These calculated values have been blurred a little, so none is exact

| Formula | Space group | Case | Theory | Remark | Result |
|---|---|---|---|---|---|
| 4H-SiC | - | N–C defect pair (N_i–C_Si) | approximate HSE06 | C_Si–N_i(0) can rearrange into a lower defect; C_Si–N_i can rearrange into a lower defect; N_i can rearrange into a lower defect | complex binding energy for C_Si (q = 0) + N_i (q = 0) -> (C_Si-N_i) (q = 0) (positive if bound) 1.84 eV |
| alpha-Al2O3 | R-3c | Ga on Al's site next to Zn on Al's site | approximate HSE06 | - | complex binding energy for Ga_Al (q = 0) + Zn_Al (q = 0) -> (Ga_Al-Zn_Al) (q = 0) (positive if bound) 0.07 eV |
| cubic GaP | - | Si–O defect pair (Si_Ga–O_P) | approximate HSE06 | O_P–Si_Ga(-2) has rearranged away from the named sites | complex binding energy for EF at the CBM (positive if bound) 1.85 eV |
| diamond-cubic Ge | Fd-3m | In on Ge's site next to Sb on Ge's site | approximate HSE06 | - | complex binding energy for In_Ge (q = -1) + Sb_Ge (q = +1) -> (In_Ge-Sb_Ge) (q = 0) (positive if bound) 0.63 eV |
| wurtzite GaN | P63mc | Zn on Ga's site next to a vacancy of Ga | approximate HSE06 | Zn_Ga–v_Ga(-4) may not be converged; Zn_Ga–v_Ga can rearrange into a lower defect | complex binding energy for Zn_Ga (q = -1) + V_Ga (q = -3) -> (Zn_Ga-V_Ga) (q = -4) (positive if bound) -1.54 eV |
| h-BN | P63/mmc | B on N's site next to O on N's site | approximate HSE06 | - | complex binding energy for neutral pair from neutral constituents (positive if bound) 2.72 eV |
| ZrSiO4 | I41/amd, tetragonal | H–F defect pair (H_i–F_O) | approximate HSE06 | - | complex binding energy for F_O (q = +1) + H_i (q = +1) -> (F_O-H_i) (q = +2) (positive if bound) -0.76 eV |
| β-Si3N4 | - | vacancy–Ti defect pair (V_N–Ti_Si) | approximate HSE06 | - | complex binding energy for EF at the VBM (positive if bound) 0.56 eV |